# Approximate values from a learned model for possibly hypothetical materials (not first-principles results)

ML-r2SCAN predicts that a (021)-oriented surface of ScPtZn2 (Pmmn) has a WF of 3.9 eV.
ML-r²SCAN+rVV10 with HSE06 band edges gives the Bi(0001)/fluorite-structured BaF2(111) interface an n-type SBH of 3.9 eV.
ML-r²SCAN+rVV10 with HSE06 band edges gives lithium incorporated on the cadmium sublattice (LiCd) in HgCd2Se2S (Cmc21) (Δμ at the growth limit of lowest defect ΔHf) (remark: further charges may be stable) an E_form (EF at midgap) of 0.4 eV.
ML-r²SCAN on a learned potential's paths predicts that B migration by the vacancy mechanism in TaB2 (P6/mmm) (path: the easiest) has an activation energy for migration of 1.4 eV.
ML-r²SCAN+rVV10 with HSE06 band edges gives MoSSe monolayer (S side down) in contact with Al(110) (remark: this method failed a lab check) an n-type SBH of 0.3 eV.
ML-r²SCAN, quasi-harmonic to first order gives TaBe4Cu5 (R3m) a r2SCAN-calculated average linear thermal expansivity at room temperature of 11 ppm/°C.
ML-r²SCAN on a learned potential's paths predicts that radium diffusion via vacancies in NaCl-type RaO (ion charge: 2, path: the easiest) has an activation energy for migration of 1.2 eV.
ML-r²SCAN+rVV10 predicts that C10H10BrNO3S (P-1) has an enthalpy of formation of -0.2 eV per atom.
ML-r2SCAN gives the (2-1-13) surface of BaSrSb2S6 (R3) a surface formation energy of 0.3 J/m^2.
ML-r²SCAN with HSE06 band edges gives chromium incorporated on the arsenic sublattice (CrAs) in Ca5Ga2As6 (Pbam) (Δμ at the growth limit of lowest defect ΔHf) (remark: further charges may be stable) an E_form (EF at midgap) of 1.8 eV.
ML-HSE06 gives Sr3Au4Sb2 (C2/m) a predicted bandgap of 0.0 eV.
ML-r2SCAN predicts that a (010)-oriented surface of In2Au3Ge3 (Cmcm) has a surface formation energy of 0.6 J/m^2.
ML-r²SCAN+rVV10 gives the TiN(001)/rhombohedral trifluoride-structured AlF3(01−12) interface (remark: this method failed a lab check) a reversible work per unit area to separate the interface into two free surfaces of 0.6 J/m^2.
ML-r2SCAN gives a (0001)-oriented surface of Pd4ZnAlC2 (P-6m2) a r²SCAN ΔE_ads(F) of -1.0 eV.
ML-r²SCAN+rVV10 gives Na2PtS2 (Immm) (temperature: 300) an average lattice thermal conductivity κL at room temperature without isotope scattering (Boltzmann transport equation, r2SCAN) of 6 W/mK.
ML-HSE06 gives a (001)-oriented surface of SrTmCuS3 (Cmcm) (from the bulk band edges) (remark: 4f levels left out) an IP of 5.4 eV.